Surrogate-model predictions for possibly hypothetical materials (not first-principles results)

When a film of Ta3Au on GaSb(100) is calculated with ML-r2SCAN with HSE06 band edges (remark: this method failed a lab check), the Ec − EF at the interface is 0.4 eV.
We ran ML-r2SCAN with HSE06 band edges on a film of CaAg on BeTe(110) (remark: this method failed a lab check) and found that its Ec − EF at the interface is 1.1 eV.
When a film of Pt5Ga3 on Si(111), with Se segregated at the interface is calculated with ML-r2SCAN with HSE06 band edges (remark: this method failed a lab check), the Ec − EF at the interface is 0.5 eV.
When TiB on AlN(0001) is calculated with ML-r2SCAN with HSE06 band edges (remark: this method failed a lab check), the Ec − EF at the interface is 2.9 eV.
We ran ML-r2SCAN with HSE06 band edges on a film of Ni3Sn4 on BP(110) (remark: this method failed a lab check) and found that its Ec − EF at the interface is 1.4 eV.
When a film of Ti3Sb on Ge(111) is calculated with ML-r2SCAN with HSE06 band edges (remark: this method failed a lab check), the Ec − EF at the interface is 0.5 eV.
When a film of CuSe2 on 3C-SiC(100) is calculated with ML-r2SCAN with HSE06 band edges (remark: this method failed a lab check), the Ec − EF at the interface is 0.1 eV.
When NbS on ZnO(000-1) is calculated with ML-r2SCAN with HSE06 band edges (remark: this method failed a lab check), the Ec − EF at the interface is 0.4 eV.
We ran ML-r2SCAN with HSE06 band edges on Lu on O-terminated diamond(001) (remark: this method failed a lab check) and found that its Ec − EF at the interface is 3.7 eV.
When a film of TiAl3 on Cd2SeTe(110) is calculated with ML-r2SCAN with HSE06 band edges (remark: this method failed a lab check), the Ec − EF at the interface is -0.2 eV.
We ran ML-r2SCAN with HSE06 band edges on Y2In on Si(110), with segregated Pt (remark: this method failed a lab check) and found that its Ec − EF at the interface is 0.4 eV.
When a film of Tl on β-Ga2O3(-201) is calculated with ML-r2SCAN with HSE06 band edges (remark: this method failed a lab check), the Ec − EF at the interface is 0.5 eV.
We ran ML-r2SCAN with HSE06 band edges on a film of Pd3Sn on O-terminated diamond(111) (remark: this method failed a lab check) and found that its Ec − EF at the interface is 4.0 eV.
When a film of Hf3Rh5 on 6H-SiC(0001) is calculated with ML-r2SCAN with HSE06 band edges (remark: this method failed a lab check), the Ec − EF at the interface is 1.2 eV.
When Lu on Si(110) is calculated with ML-r2SCAN with HSE06 band edges (remark: this method failed a lab check), the Ec − EF at the interface is 0.4 eV.
We ran ML-r2SCAN with HSE06 band edges on WB2 on F-terminated diamond(111) (remark: this method failed a lab check) and found that its Ec − EF at the interface is 1.0 eV.